| Formula | Space group | Case | Functional | Remark | Result |
|---|---|---|---|---|---|
| Ca3ZnSn2 | Pnma | - | ML-r²SCAN | - | resistivity ρ at 300 K 112 uOhm cm |
| Fm-3m Cu(110) on Pm-3m BaSnO3(110) | - | - | ML-r2SCAN+rVV10 | this method failed a lab check | work of interfacial separation 1.7 J m-2 |
| SrGe/BP(110) stack | - | - | ML-r2SCAN with HSE06 band edges | this method failed a lab check | n-type SBH 1.2 eV |
| Bi2Sr3Te6 (12-38) surface | R-3m | - | an ML model of the study of adsorption in HSE06 (starting from r2SCAN+rVV10's structures) | - | hydrogen adsorption energy calculated with the HSE06 hybrid functional 0.8 eV |
| Y13Zr4Ag2Pd2 | P1 | - | ML-r²SCAN | - | formation energy per atom -0.2 eV atom⁻¹ |
| amorphous Ti32Pb24Y22Nb22 oxide | - | - | ML-r2SCAN+rVV10 | a learned potential made the glass | density 5.7 g/cm^3 |
| Sr2Ta4Zn3O15 | P-3m1 | paired Zn-on-Ta and Ta-on-Zn antisites, charge: 0 | ML-r²SCAN | - | formation energy of a close antisite pair 1.5 eV |
| amorphous Si29Ge18Te44S9 | - | - | ML-r2SCAN+D3 | a learned potential made the glass | estimated band gap Eg excluding band-tail states 1.3 eV |
| AgP3O8 | C2/m | - | ML-r2SCAN+U+rVV10 | - | estimated bandgap energy 3.6 eV |
| wolframite indium niobate | - | nitrogen replacing oxygen, in the growth that favours it most | ML-r2SCAN with HSE06 band edges | further charges may be stable | formation energy with the Fermi level at midgap 2.4 eV |
| BaAs2O6 | P-31m | - | ML-r2SCANh | - | formation energy per atom -2.0 eV atom⁻¹ |
| CoF3 (cobalt(III) fluoride) | P4/mmm | - | ML-r²SCAN | - | high-frequency dielectric constant 3.3 |